Neither calculated nor measured, every value below is a machine-learned model's estimate of what the named method would find. Some random noise has been added.

The ML-predicted HSE06 hybrid DFT result for the binding energy (neutral pair from neutral constituents, energy released on pairing) of a C interstitial adjacent to a substitutional Ni impurity at the Al site (C(i)–Ni(Al)) in wurtzite AlN (No. 186) is about 2.8 eV.
The minimum segregation energy (interface minus semiconductor interior, at the most favourable site) that ML-predicted r2SCAN meta-GGA assigns to interstitial vanadium at the buried interface of VIr-covered Si(001) (remark: an idealized interface) is -1.9 eV.
Note that the ML-predicted HSE06 hybrid DFT pair binding energy (neutral defects, isolated defects minus complex) for N on the O site next to Ni at an interstitial site in zircon-type ZrSiO₄ is about 4.6 eV.
Result for the (Sc_i + In_Si) complex in diamond cubic Si, ML-predicted HSE06 hybrid DFT level, binding energy E_b for neutral pair from neutral constituents (energy released on pairing): 1.9 eV.
